ML-r2SCAN meta-GGA gives a PbY/a-ZrO₂ stack (remark: a learned potential made the glass; this method failed a lab check) a Φ_m,eff of 3.6 eV. ML-r2SCAN meta-GGA predicts that a crystalline Hf₃Nb/a-Al₂O₃ stack (remark: a learned potential made the glass; this method failed a lab check) has a Φ_m,eff of 3.7 eV. ML-r2SCAN meta-GGA gives Pd3Ir on amorphous HfO2 (remark: a learned potential made the glass; this method failed a lab check) a Φ_m,eff of 4.8 eV. ML-r2SCAN meta-GGA predicts that NbY on amorphous Al2O3 with 2 O/nm² between them (remark: a learned potential made the glass; this method failed a lab check) has a Φ_m,eff of 3.3 eV. ML-r2SCAN meta-GGA predicts that a crystalline HfC/a-HfSiO₄ stack (remark: a learned potential made the glass; this method failed a lab check) has a Φ_m,eff of 4.7 eV. ML-r2SCAN meta-GGA predicts that a VW/a-SiO₂ stack (remark: a learned potential made the glass; this method failed a lab check) has a Φ_m,eff of 4.0 eV. ML-r2SCAN meta-GGA predicts that a crystalline HfMoN₂/a-Al₂O₃ stack, with 4.5 O/nm² at the interface (remark: a learned potential made the glass; this method failed a lab check) has a Φ_m,eff of 5.0 eV. ML-r2SCAN meta-GGA gives a largely disordered PtY/a-ZrO₂ stack, with 2 O/nm² at the interface (remark: a learned potential made the glass; this method failed a lab check) a Φ_m,eff of 3.5 eV. ML-r2SCAN meta-GGA predicts that crystalline NbW on amorphous HfO2 (remark: a learned potential made the glass; this method failed a lab check) has a Φ_m,eff of 3.9 eV. ML-r2SCAN meta-GGA predicts that a crystalline MoW/a-HfSiO₄ stack (remark: a learned potential made the glass; this method failed a lab check) has a Φ_m,eff of 4.3 eV. ML-r2SCAN meta-GGA gives an AgOs/a-Al₂O₃ stack (remark: a learned potential made the glass; this method failed a lab check) a Φ_m,eff of 4.1 eV. ML-r2SCAN meta-GGA predicts that a Co₃W/a-SiO₂ stack (remark: a learned potential made the glass; this method failed a lab check) has a Φ_m,eff of 4.3 eV.